Machine-learning estimates, not calculations

Within surrogate HSE, Be on Hf's site next to a vacancy of O in monoclinic HfO2 (space group P21/c) (remark: shallow levels aren't counted) is found to have a transition level below conduction band (-1/-2) of 0.65 eV.